ML estimates for real and hypothetical materials (not simulated directly).

* amorphous bismuth-germanium-selenium (19 at.% Bi, 20 at.% Ge and 61 at.% Se): ML-r2SCAN+rVV10 (remark: a learned potential made the glass) density 5.05 g/cm³
* amorphous Te78Ge12Mg10 oxide: ML-r2SCAN+rVV10 (remark: a learned potential made the glass) density 5.31 g/cm³
* amorphous Nb-doped WO3 (8 cation % Nb): ML-r2SCAN+rVV10 (remark: a learned potential made the glass) density 5.23 g/cm³
* amorphous Al54Li27Sc19 oxide: ML-r2SCAN+rVV10 (remark: a learned potential made the glass) density 2.99 g/cm³
* amorphous cobalt-iron-gallium-nitrogen (48 at.% Co, 19 at.% Fe, 17 at.% Ga and 16 at.% N): ML-r2SCAN (remark: a learned potential made the glass) density 7.87 g/cm³
* amorphous (Si0.55Te0.31Sn0.14)O2: ML-r2SCAN+rVV10 (remark: a learned potential made the glass) density 3.88 g/cm³
* iron-copper-aluminum-tungsten glass (60 at.% Fe, 18 at.% Cu, 17 at.% Al and 5 at.% W): ML-r2SCAN (remark: a learned potential made the glass) density 7.78 g/cm³
* amorphous Zr39Ti20Co26Mg15: ML-r2SCAN (remark: a learned potential made the glass) density 5.90 g/cm³